ML estimates.

| Formula | Method | Remark | E<sub>c</sub>(second layer) - E<sub>c</sub>(first layer) [eV] |
|---|---|---|---|
| Al<sub>0.625</sub>Ga<sub>0.375</sub>As<sub>0.5</sub>P<sub>0.5</sub>/ZnSe<sub>0.9375</sub>Te<sub>0.0625</sub> interface grown on GaAs<sub>0.6875</sub>P<sub>0.3125</sub>(001) | ML-HSE06 with spin–orbit coupling | this method failed a lab check | -0.07 |
| Al<sub>0.75</sub>Ga<sub>0.25</sub>As/GaAs interface grown on GaAs(110) | ML-HSE06 with spin–orbit coupling | this method failed a lab check | -0.22 |
| CdS<sub>0.875</sub>Se<sub>0.125</sub>/GaSb interface grown on In<sub>0.5625</sub>Al<sub>0.4375</sub>P(001) | ML-HSE06 with spin–orbit coupling | this method failed a lab check | 0.73 |
| GaAs<sub>0.625</sub>Sb<sub>0.375</sub>/InAs<sub>0.625</sub>P<sub>0.375</sub> interface grown on InP(110) | ML-HSE06 with spin–orbit coupling | this method failed a lab check | -0.23 |
| In0.625Ga0.375As0.9375P0.0625/MgS0.1875Se0.8125 on InP(001) | ML-HSE06 with spin–orbit coupling | this method failed a lab check | 1.11 |
| Al<sub>0.0625</sub>Ga<sub>0.9375</sub>As<sub>0.5625</sub>Sb<sub>0.4375</sub>/GaAs<sub>0.4375</sub>Sb<sub>0.5625</sub> interface grown on InP(110) | ML-HSE06 with spin–orbit coupling | this method failed a lab check | 0.07 |
| In<sub>0.5625</sub>Al<sub>0.25</sub>Ga<sub>0.1875</sub>As/Al<sub>0.25</sub>Ga<sub>0.75</sub>As<sub>0.625</sub>P<sub>0.375</sub> interface grown on GaAs(001) | ML-HSE06 with spin–orbit coupling | this method failed a lab check | 0.49 |
| AlAs/In<sub>0.375</sub>Ga<sub>0.625</sub>P interface grown on InP(001) | ML-HSE06 with spin–orbit coupling | this method failed a lab check | -0.10 |
| Ge/GaAs<sub>0.1875</sub>Sb<sub>0.8125</sub> interface grown on InAs(001) | ML-HSE06 with spin–orbit coupling | this method failed a lab check | 0.55 |
| GaAs<sub>0.375</sub>P<sub>0.625</sub>/Al<sub>0.5</sub>Ga<sub>0.5</sub>As interface grown on GaAs(001) | ML-HSE06 with spin–orbit coupling | this method failed a lab check | 0.15 |
| Zn<sub>0.1875</sub>Cd<sub>0.8125</sub>Se/Zn<sub>0.8125</sub>Cd<sub>0.125</sub>Mg<sub>0.0625</sub>Te interface grown on ZnSe<sub>0.8125</sub>Te<sub>0.1875</sub>(001) | ML-HSE06 with spin–orbit coupling | this method failed a lab check | 1.20 |
| In<sub>0.5</sub>Ga<sub>0.5</sub>As/In<sub>0.9375</sub>Al<sub>0.0625</sub>P interface grown on GaAs<sub>0.9375</sub>P<sub>0.0625</sub>(001) | ML-HSE06 with spin–orbit coupling | this method failed a lab check | 0.29 |
| AlAs0.5625Sb0.4375/In0.1875Al0.8125P0.0625Sb0.9375 on InP(001) | ML-HSE06 with spin–orbit coupling | this method failed a lab check | 0.02 |
| In<sub>0.0625</sub>Al<sub>0.9375</sub>P/AlAs<sub>0.1875</sub>Sb<sub>0.8125</sub> interface grown on InP(001) | ML-HSE06 with spin–orbit coupling | this method failed a lab check | 0.59 |
| Al<sub>0.375</sub>Ga<sub>0.625</sub>Sb/In<sub>0.125</sub>Ga<sub>0.875</sub>As<sub>0.375</sub>Sb<sub>0.625</sub> interface grown on InSb(110) | ML-HSE06 with spin–orbit coupling | this method failed a lab check | -0.74 |
| In<sub>0.125</sub>Ga<sub>0.875</sub>As/In<sub>0.3125</sub>Al<sub>0.6875</sub>P interface grown on GaAs(001) | ML-HSE06 with spin–orbit coupling | this method failed a lab check | 0.14 |
| In<sub>0.1875</sub>Ga<sub>0.8125</sub>N/Al<sub>0.5625</sub>Ga<sub>0.4375</sub>N interface grown on Al<sub>0.1875</sub>Ga<sub>0.8125</sub>N(0001) | ML-HSE06 with spin–orbit coupling | this method failed a lab check | 1.21 |
| Cd0.5Mg0.5Se/In0.3125Ga0.6875As0.75Sb0.25 on InP(001) | ML-HSE06 with spin–orbit coupling | this method failed a lab check | -0.32 |
| In<sub>0.9375</sub>Al<sub>0.0625</sub>As<sub>0.9375</sub>Sb<sub>0.0625</sub>/ZnSe<sub>0.125</sub>Te<sub>0.875</sub> interface grown on InP(001) | ML-HSE06 with spin–orbit coupling | this method failed a lab check | 1.34 |
| Ge/Al<sub>0.25</sub>Ga<sub>0.75</sub>As<sub>0.3125</sub>P<sub>0.6875</sub> interface grown on GaAs(001) | ML-HSE06 with spin–orbit coupling | this method failed a lab check | 0.06 |
| Al<sub>0.0625</sub>Ga<sub>0.9375</sub>Sb/AlP interface grown on InP(110) | ML-HSE06 with spin–orbit coupling | this method failed a lab check | -0.33 |
| AlAs<sub>0.25</sub>P<sub>0.75</sub>/GaP<sub>0.625</sub>Sb<sub>0.375</sub> interface grown on AlAs<sub>0.625</sub>P<sub>0.375</sub>(001) | ML-HSE06 with spin–orbit coupling | this method failed a lab check | 0.51 |
| InAs0.25P0.75/CdS on InP(001) | ML-HSE06 with spin–orbit coupling | this method failed a lab check | -0.08 |
| Zn<sub>0.5625</sub>Cd<sub>0.0625</sub>Mg<sub>0.375</sub>S<sub>0.125</sub>Te<sub>0.875</sub>/In<sub>0.6875</sub>Ga<sub>0.3125</sub>P<sub>0.5</sub>Sb<sub>0.5</sub> interface grown on ZnTe(001) | ML-HSE06 with spin–orbit coupling | this method failed a lab check | -0.88 |